Estimated by a model fitted to DFT

ML-predicted r2SCAN+rVV10 predicts that hexagonal TaSi2(0001)/L12 VRh3(111) has a work of separation per unit area of 5.3 J/m^2.

ML-predicted r2SCAN+rVV10 gives TiSi2(010) (Cmcm)/orthorhombic GeS(100) (remark: this method failed a lab check: work of separation) a work of separation per unit area of 1.6 J/m^2.

ML-predicted r2SCAN+rVV10 gives HfN(110) (rock salt structure) covered by RuAl(110) (remark: this method has passed no lab check, and failed one on pairs that react) an interface separation energy of 3.7 J/m^2.

ML-predicted r2SCAN+rVV10 gives C49 ZrSi2(001)/trigonal Tm2O2S(01-11) (remark: this method failed a lab check: work of separation) a work of separation per unit area of 1.7 J/m^2.